Output of a DFT surrogate for known or invented materials (not calculations)

Q: What does ML-r²SCAN+rVV10 give for an OsP₂(010)/InP(110) junction (remark: this method failed a lab check)?
A: The W_sep is 1.5 J/m2.